Values estimated by a neural network for known or invented materials (not first-principles results).

[ML-r2SCAN+rVV10 shifted to the HSE06 gap] C14H7KO8 (P-1, No. 2): refractive index at long wavelengths = 1.82